Surrogate-model predictions

formula & system & functional & remark & result \\
\hline
Si & substitutional gold dopant next to the nickel interstitial & surrogate HSE06 hybrid DFT & shallow levels aren't counted & trap level E_t − E_v (0/+) 0.2 eV \\
As1 Ga1 & copper substitutional on gallium next to a molybdenum substitutional on gallium & surrogate HSE06 hybrid DFT & shallow levels aren't counted & trap level E_t − E_v (2−/−) 1.27 eV \\